Estimates, from a fitted model

# ML-estimated band gap [electron volts]; ML-estimated compression modulus [GPa]; ML-estimated enthalpy of formation [eV/atom]; ML-estimated static relative permittivity
Cs0.9Yb0.1BaAsS4 2.4, 20.4, -1.3, 10.0
K2PtCl6O18 3.4, 17.4, -0.40, 5.4
CeIr0.8Fe3.2P12 0.10, 148, -0.66, 30.5
Bi2Br0.04I1.96O11S 3.7, 46.7, -0.9, 21.0
ZrRbCuSe2.9S0.1 (Cmcm, No. 63) 0.9, 37.6, -1.3, 42.3
In1.8Cu0.24Se2.76 1.2, 35.5, -0.60, 12.1
K2Nd2Y2O7 5.0, 92, -3.3, 17.3
Cu2.05Zn0.196Hg0.784Sn0.99S4 1.0, 67, -0.43, 13.6